According to ML-r2SCAN+rVV10, C25H20Cl4O8S4Si (space group I-4, no. 82) has a hole density-of-states effective mass of 13.0 mₑ.
According to ML-DFT (r2SCAN), CuNd3S7Si (space group P63, no. 173) has a hole density-of-states effective mass of 3.09 mₑ.